Within ML-r2SCAN, ScB [R-3m, no. 166] is found to have an ωp of 3.89 eV.